Compound & Symmetry & Theory & Highest plasma frequency ω$_{p}$ in any direction [eV] \\
\hline
TaPd4Pt & C2/m & ML-r2SCAN meta-GGA & 4.73 \\